Li3GaAs2 (Ibam), (211) surface by ML-r2SCAN+rVV10 -> surface energy 0.63 J/m2
AlInAs2O8 (P-1), (010) surface by ML-r2SCAN -> surface energy 0.73 J/m2
CsLaUSe5 (Cmcm), (100) surface by ML-r2SCAN+rVV10 -> surface energy 0.42 J/m2
CrGe3S8F48 (C2/m), (11-1) face by ML-r2SCAN+rVV10 -> surface energy 0.12 J/m2
BaLaIrO6 (P312), (2-1-12) surface by ML-r2SCAN -> surface energy 0.52 J/m2
Pd3AgTe6 (R3), (10-11) face by ML-r2SCAN+rVV10 -> surface energy 0.54 J/m2
BiSnSc4N (Cmcm), (130) face by ML-r2SCAN -> surface energy 0.96 J/m2
Sc2PoH4 (Pbam), (110) surface by ML-r2SCAN -> surface energy 0.50 J/m2